{"formula": "Ir3Sb on amorphous ZrO2", "xc": "ML-DFT-r2SCAN", "remark": "a learned potential made the glass", "unrelaxed interfacial separation energy per unit area [J m⁻²]": 0.63}
{"formula": "Zn8Mn", "sg": "I4/mmm", "xc": "ML-DFT-r2SCAN", "intraband plasma frequency [eV]": 6.63}
{"formula": "Ge₂O₁₄PtSr₈", "sg": "C2, #5", "xc": "ML-DFT-r2SCAN", "remark": "without LO-TO splitting", "highest phonon wavenumber at q = 0 (without LO–TO splitting) [cm⁻¹]": 751}
{"formula": "Au₂InSm₂", "sg": "P4/mbm, #127", "xc": "ML-DFT-r2SCAN", "electron-phonon resistivity at 300 K [micro-ohm cm]": 54}
{"formula": "Zn₂Y₂O₅/GaN insulator-semiconductor interface", "xc": "ML-r2SCAN with hybrid band edges", "remark": "a learned potential made the glass; this method failed a lab check", "conduction band lineup (Zn₂Y₂O₅ measured from GaN) [eV]": 0.37}
{"formula": "Bi₄O₁₁Pd₂", "sg": "P1̄, #2", "case": "calculated at 300 K", "xc": "ML-DFT-r2SCAN", "phonon thermal conductivity of the isotopically pure crystal [W/mK]": 2.11}
{"formula": "Ga₇In₅Ir₂Mo", "sg": "Pmm2, #25", "xc": "ML-DFT-r2SCAN", "intraband plasma frequency [eV]": 3.26}
{"formula": "amorphous Al47Y22Hf18Ag13 oxynitride with 50% N", "xc": "ML-DFT-r2SCAN", "remark": "a learned potential made the glass", "static dielectric constant": 16.0}